Learned estimates of DFT results for known or invented materials (not first-principles results):

According to ML-r²SCAN, monoclinic ordered Ba0.5Sr0.5Pd2 (P21) has a bare intraband plasma frequency ħω_p of 2.11 eV.
At the ML-r²SCAN level, orthorhombic Sc5Ir6Pd (Immm) shows a bare intraband plasma frequency ħω_p of 4.30 eV.
According to ML-r²SCAN, tetragonal Hf2Mo2N (P4/mmm) has a bare intraband plasma frequency ħω_p of 4.72 eV.
According to ML-r²SCAN, Ba4Sr3 (I4/mmm) has a bare intraband plasma frequency ħω_p of 1.79 eV.
According to ML-r²SCAN, orthorhombic HoMo3C7 (Pnma) has a bare intraband plasma frequency ħω_p of 2.19 eV.
At the ML-r²SCAN level, YMgPt4 (C2/m) shows a bare intraband plasma frequency ħω_p of 4.42 eV.
According to ML-r²SCAN, trigonal Co4Ag3 (P3m1) has a bare intraband plasma frequency ħω_p of 6.24 eV.
According to ML-r2SCAN+rVV10, monoclinic Sr2MgAs2PtAu2 (C2/m) has a bare intraband plasma frequency ħω_p of 2.82 eV.
According to ML-r2SCAN+rVV10, NiCoTe4 (C2/m) has a bare intraband plasma frequency ħω_p of 3.97 eV.
At the ML-r²SCAN level, hexagonal Sr2InGa2P3Pd2 (P-62m) shows a bare intraband plasma frequency ħω_p of 3.08 eV.
According to ML-r²SCAN, orthorhombic Mn3Co (Cmcm) has a bare intraband plasma frequency ħω_p of 2.93 eV.
At the ML-r²SCAN level, AlGaSn8Ru10 (Cm) shows a bare intraband plasma frequency ħω_p of 3.47 eV.